Rough figures, taken from calculations and perturbed at random.

Next is 1L-ZrSe2/1L-MoxW1−xTe2 (x = 0.75) (remark: unreliable, as it has next to no gap), where approximate r2SCAN+rVV10 with HSE06 band edges puts the conduction band step from Mo0.75W0.25Te2 to ZrSe2 at about -0.91 eV.
Within approximate r2SCAN+rVV10 with HSE06 band edges, the conduction band step from GeI2 to HgI2 for HgI2 on GeI2 comes to -0.7 eV.
In this work, the conduction band step from ZrS2 to Mo0.25W0.75S2 for 1L-MoxW1−xS2 (x = 0.25)/1L-ZrS2 at the approximate r2SCAN+rVV10 with HSE06 band edges level is 1.4 eV.
In approximate r2SCAN+rVV10 with HSE06 band edges, the conduction band step from SnS to YOI associated with 1L-YOI/1L-SnS is about 0.88 eV.
The table lists the approximate r2SCAN+rVV10 with HSE06 band edges conduction band step from MoSe2 to SnS for 1L-SnS/1L-MoSe2 as about 0.6 eV.
